# Approximate values from a learned model for materials that may not exist (not simulated directly)

ML-DFT-r2SCAN run on BaSr(O2)2 [P-1], (100) surface, from the bulk band edges finished: E_vac − E_VBM = 4.4 eV
ML-DFT-HSE06 run on ZnInGaS4 [I-4], (100)-oriented surface, from the bulk band edges finished: E_vac − E_VBM = 7.7 eV
ML-DFT-r2SCAN run on CoPtF6 [P-31c], (10-10) surface, from the bulk band edges finished: E_vac − E_VBM = 8.2 eV
ML-DFT-HSE06 run on ScFeO3 [Pnma], (100) surface, from the bulk band edges finished: E_vac − E_VBM = 7.2 eV
ML-DFT-HSE06 run on K2S [Fm-3m], (311) surface, from the bulk band edges finished: E_vac − E_VBM = 4.0 eV
ML-DFT-r2SCAN run on LaSF [P4/nmm], (001) surface, from the bulk band edges finished: E_vac − E_VBM = 6.6 eV
ML-DFT-r2SCAN run on ZnF2 [Pbcn], (001) surface, from the bulk band edges finished: E_vac − E_VBM = 8.8 eV
ML-DFT-HSE06 run on Na3LiP2O7 [C2221], (010)-oriented surface, from the bulk band edges finished: E_vac − E_VBM = 6.5 eV
ML-r2SCAN+rVV10 run on Ag3Mg(AsO4)2 [P1], (102)-oriented surface, from the bulk band edges finished: E_vac − E_VBM = 6.5 eV
ML-DFT-r2SCAN run on K6TeO6 [R-3], (01-12) surface, from the bulk band edges finished: E_vac − E_VBM = 2.8 eV
ML-DFT-HSE06 run on Sr4As2O [I4/mmm], (103) surface, from the bulk band edges finished: E_vac − E_VBM = 2.2 eV
ML-DFT-r2SCAN run on NbInO4 [P2/c], (110)-oriented surface, from the bulk band edges finished: E_vac − E_VBM = 7.6 eV
ML-DFT-r2SCAN run on Ba2SiO4 [P21/c], (10-1) surface, from the bulk band edges finished: E_vac − E_VBM = 5.2 eV
ML-DFT-r2SCAN run on cadmium(II) sulfide [P63mc], (11-20)-oriented surface, from the bulk band edges finished: E_vac − E_VBM = 6.3 eV
ML-DFT-r2SCAN run on CsLiCaP2O7 [Pmc21], (110) surface, from the bulk band edges finished: E_vac − E_VBM = 6.2 eV
ML-DFT-HSE06 run on In2(P2O4)(TeO3)2·4H2O [P-1], (001)-oriented surface, from the bulk band edges finished: E_vac − E_VBM = 7.6 eV
ML-DFT-HSE06 run on potassium lutetium sulfide [R-3m], (0001)-oriented surface, from the bulk band edges finished: E_vac − E_VBM = 2.2 eV
ML-DFT-HSE06 run on K4ZnF6 [R-3c], (01-12)-oriented surface, from the bulk band edges finished: E_vac − E_VBM = 6.5 eV
ML-DFT-HSE06 run on Rb2LiVO4 [Cmc21], (100)-oriented surface, from the bulk band edges finished: E_vac − E_VBM = 5.9 eV
ML-DFT-HSE06 run on Sr3Be2Fe2O5Se2 [P-1], (010) surface, from the bulk band edges finished: E_vac − E_VBM = 4.3 eV
ML-DFT-r2SCAN run on silver(I) phosphate [C2/c], (10-1)-oriented surface, from the bulk band edges finished: E_vac − E_VBM = 5.6 eV
ML-DFT-r2SCAN run on BP [P63mc], (10-10) surface, from the bulk band edges finished: E_vac − E_VBM = 4.9 eV
ML-DFT-HSE06 run on Cu4HfSe4 [I-42m], (213)-oriented surface, from the bulk band edges finished: E_vac − E_VBM = 5.7 eV
ML-DFT-HSE06 run on KUGa3SbO10 [C2/c], (001) surface, from the bulk band edges finished: E_vac − E_VBM = 5.5 eV
ML-DFT-r2SCAN run on dysprosium orthogallate [Pnma], (110)-oriented surface, from the bulk band edges (remark: 4f levels left out) finished: E_vac − E_VBM = 7.1 eV
ML-DFT-HSE06 run on ThRhBi [F-43m], (100)-oriented surface, from the bulk band edges finished: E_vac − E_VBM = 4.0 eV
ML-r2SCAN+rVV10 run on dicalcium stannide [I4/mmm], (112)-oriented surface, from the bulk band edges finished: E_vac − E_VBM = 2.9 eV
ML-DFT-r2SCAN run on SrCaGa4I8 [I-4], (211)-oriented surface, from the bulk band edges finished: E_vac − E_VBM = 5.5 eV
ML-DFT-HSE06 run on Cd2P3Cl [C2/c], (11-1) surface, from the bulk band edges finished: E_vac − E_VBM = 5.8 eV
ML-DFT-HSE06 run on MgWO4·H2O [C2/c], (110) surface, from the bulk band edges finished: E_vac − E_VBM = 9.0 eV
ML-DFT-HSE06 run on C2S [Pnma], (101)-oriented surface, from the bulk band edges finished: E_vac − E_VBM = 5.4 eV
ML-DFT-HSE06 run on Bi2Si2Te7 [C2/m], (101)-oriented surface, from the bulk band edges finished: E_vac − E_VBM = 5.3 eV